# Learned estimates of DFT results for materials that may not exist (not simulated directly)

At the ML-r2SCAN+rVV10 level, Os(0001) on MgF2(100) (rutile structure) (remark: this method failed a lab check) shows a work of separation of 0.45 J/m².
At the ML-r2SCAN+rVV10 level, R3m InSe(0001) on I41/amd Mo2N(001) (remark: this method failed a lab check) shows a work of separation of 1.19 J/m².
At the ML-HSE06 level, Bi2Se2S [Pnma] shows an electronic permittivity of 13.4.
According to ML-r²SCAN, TiAs4O4 [I-4] has an electronic permittivity by r2SCAN of 6.75.
According to ML-r²SCAN, a Ni3Cr(001) slab [Pmmn] has a surface energy of 2.30 J/m².
At the ML-HSE06 level, ScKCs2F6 [Fm-3m] shows a predicted band gap of 9.26 eV.
According to ML-r²SCAN, non-crystalline In0.79Sn0.15Ga0.06O1.575 (remark: a learned potential made the glass) has a static dielectric constant of 15.8.
According to ML-r²SCAN, Sc6AuGa [Pm-3] has a formation energy of -0.41 eV per atom.